At the ML-r2SCAN with HSE06 band edges level, Cu on O's site in Cu2Ti2O5 (Cm) (in the growth that favours it most) (remark: further charges may be stable) shows a formation energy with Fermi level in mid gap of 2.61 eV.